1L Sb$_{2}$Te$_{3}$/RhTe$_{2}$ interface | ML-r2SCAN+rVV10 with HSE06 band edges (remark: this method failed a lab check) | electron Schottky barrier: 0.24 eV
1L InSe/Ca$_{2}$N interface | ML-r2SCAN+rVV10 with HSE06 band edges (remark: this method failed a lab check) | electron Schottky barrier: 0.37 eV
1L WSi$_{2}$N$_{4}$/IrTe$_{2}$ interface | ML-r2SCAN+rVV10 with HSE06 band edges (remark: this method failed a lab check) | electron Schottky barrier: 1.99 eV
1L InSe/NbC (100) interface | ML-r2SCAN+rVV10 with HSE06 band edges (remark: this method failed a lab check) | electron Schottky barrier: -0.02 eV
1L MoSSe (Se side down)/As (01$\bar{1}$2) interface | ML-r2SCAN+rVV10 with HSE06 band edges (remark: this method failed a lab check) | electron Schottky barrier: 0.83 eV
1L ZrS$_{3}$/Ag (100) interface | ML-r2SCAN+rVV10 with HSE06 band edges (remark: this method failed a lab check) | electron Schottky barrier: 0.09 eV
1L HfS$_{2}$/NiTe$_{2}$ interface | ML-r2SCAN+rVV10 with HSE06 band edges (remark: this method failed a lab check) | electron Schottky barrier: 0.28 eV
1L phosphorene/Cu (100) interface | ML-r2SCAN+rVV10 with HSE06 band edges (remark: this method failed a lab check) | electron Schottky barrier: 0.42 eV
1L WSSe (Se side down)/Cu$_{3}$Au (111) interface | ML-r2SCAN+rVV10 with HSE06 band edges (remark: this method failed a lab check) | electron Schottky barrier: 0.91 eV
1L SnSe$_{2}$/Ru (0001) interface | ML-r2SCAN+rVV10 with HSE06 band edges (remark: this method failed a lab check) | electron Schottky barrier: 0.31 eV
monolayer GaS on Ga(010) | ML-r2SCAN+rVV10 with HSE06 band edges (remark: this method failed a lab check) | electron Schottky barrier: 0.88 eV
monolayer MoS2 on ZrSiSe | ML-r2SCAN+rVV10 with HSE06 band edges (remark: this method failed a lab check) | electron Schottky barrier: 0.81 eV
1L ZrSe$_{2}$/Nb (110) interface | ML-r2SCAN+rVV10 with HSE06 band edges (remark: this method failed a lab check) | electron Schottky barrier: 0.35 eV
1L TiS$_{3}$/AuIn$_{2}$ (111) interface | ML-r2SCAN+rVV10 with HSE06 band edges (remark: this method failed a lab check) | electron Schottky barrier: 0.17 eV
1L ZrSe$_{3}$/ZrSiSe interface | ML-r2SCAN+rVV10 with HSE06 band edges (remark: this method failed a lab check) | electron Schottky barrier: 0.41 eV
1L ZrNCl/Pb (110) interface | ML-r2SCAN+rVV10 with HSE06 band edges (remark: this method failed a lab check) | electron Schottky barrier: 0.13 eV